Estimated by a model fitted to DFT

formula & theory & remark & result \\
\hline
hexagonal Lu(0001)/monoclinic TaAs$_{2}$(10$\bar{1}$) interface & ML-predicted r²SCAN+rVV10 & - & ideal work of separation (W$_{sep}$) 3.19 J/m^2 \\
Cmcm AgCuS(110) on I4/mmm Sr2TiO4(001) & ML-predicted r²SCAN+rVV10 & - & ideal work of separation (W$_{sep}$) 0.89 J/m^2 \\
cubic Ni(100)/tetragonal Bi$_{2}$OS$_{2}$(001) interface & ML-predicted r²SCAN+rVV10 & this method failed a lab check: work of separation & ideal work of separation (W$_{sep}$) 2.25 J/m^2 \\
hexagonal Hf(10$\bar{1}$1)/orthorhombic LaScO$_{3}$(100) interface & ML-predicted r²SCAN+rVV10 & this method failed a lab check: work of separation & ideal work of separation (W$_{sep}$) 2.06 J/m^2 \\
cubic BP(110)/cubic Na$_{2}$S(110) interface & ML-predicted r²SCAN+rVV10 & - & ideal work of separation (W$_{sep}$) 0.71 J/m^2 \\
P-4m2 Ga2AsP(112) [zincblende (110)] on Pnma Sb2S3(100) & ML-predicted r²SCAN+rVV10 & - & ideal work of separation (W$_{sep}$) 0.34 J/m^2 \\
tetragonal AgInSe$_{2}$(110)/monoclinic As$_{2}$Se$_{3}$(010) interface & ML-predicted r²SCAN+rVV10 & - & ideal work of separation (W$_{sep}$) 0.31 J/m^2 \\
P-3m1 La2O3(0001) on R-3m GeSb2Te4(0001) & ML-predicted r²SCAN+rVV10 & - & ideal work of separation (W$_{sep}$) 0.28 J/m^2 \\
Pm-3m Ti3AlC(100) on Pnma BaH2(001) & ML-predicted r²SCAN+rVV10 & this method failed a lab check: work of separation & ideal work of separation (W$_{sep}$) 1.41 J/m^2 \\
hexagonal Zr$_{5}$Si$_{3}$(10$\bar{1}$0)/cubic LaZn(100) interface & ML-predicted r²SCAN+rVV10 & - & ideal work of separation (W$_{sep}$) 2.9 J/m^2 \\
P-3m1 AgScSe2(0001) on P-3m1 Pd3P2S8(0001) & ML-predicted r²SCAN+rVV10 & - & ideal work of separation (W$_{sep}$) 0.39 J/m^2 \\
Ni(001)/orthorhombic perovskite-structured LaGaO$_{3}$(010) interface & ML-predicted r²SCAN+rVV10 & this method failed a lab check: a work of adhesion's change between two substrates & separation work 2.42 J/m^2 \\
La(111)/berlinite-structured AlPO$_{4}$(10$\bar{1}$2) interface & ML-predicted r²SCAN+rVV10 & this method failed a lab check: a work of adhesion's change between two substrates & separation work 1.73 J/m^2 \\
hexagonal Co(10$\bar{1}$1)/orthorhombic BaH$_{2}$(001) interface & ML-predicted r²SCAN+rVV10 & this method failed a lab check: work of separation & ideal work of separation (W$_{sep}$) 1.49 J/m^2 \\
cubic HoTl(111)/tetragonal MgF$_{2}$(101) interface & ML-predicted r²SCAN+rVV10 & this method failed a lab check: work of separation & ideal work of separation (W$_{sep}$) 0.99 J/m^2 \\
cubic NdMg$_{2}$(110)/rhombohedral KLaTe$_{2}$(01$\bar{1}$2) interface & ML-predicted r²SCAN+rVV10 & this method failed a lab check: work of separation & ideal work of separation (W$_{sep}$) 0.96 J/m^2 \\
cubic ThN(110)/cubic TbHg(111) interface & ML-predicted r²SCAN+rVV10 & - & ideal work of separation (W$_{sep}$) 2.52 J/m^2 \\
cubic CuI(110)/rhombohedral KPrS$_{2}$(10$\bar{1}$4) interface & ML-predicted r²SCAN+rVV10 & - & ideal work of separation (W$_{sep}$) 0.44 J/m^2 \\
tetragonal Ir$_{3}$Si(001)/W(110) [Im$\bar{3}$m] interface & ML-predicted r²SCAN+rVV10 & - & ideal work of separation (W$_{sep}$) 6.68 J/m^2 \\
Pnma Ir2Si(001) on Fm-3m Mg2Si(110) & ML-predicted r²SCAN+rVV10 & this method failed a lab check: work of separation & ideal work of separation (W$_{sep}$) 3.1 J/m^2 \\
cubic Ir(100)/cubic PbF$_{2}$(110) interface & ML-predicted r²SCAN+rVV10 & this method failed a lab check: work of separation & ideal work of separation (W$_{sep}$) 0.78 J/m^2 \\
Pnma TiB(101) on P63/m PrBr3(10-10) & ML-predicted r²SCAN+rVV10 & this method failed a lab check: work of separation & ideal work of separation (W$_{sep}$) 1.2 J/m^2 \\
cubic Ca(110)/cubic Cr(100) interface & ML-predicted r²SCAN+rVV10 & - & ideal work of separation (W$_{sep}$) 1.65 J/m^2 \\
hexagonal Ti(0001)/cubic LaRu$_{2}$(110) interface & ML-predicted r²SCAN+rVV10 & - & ideal work of separation (W$_{sep}$) 4.71 J/m^2 \\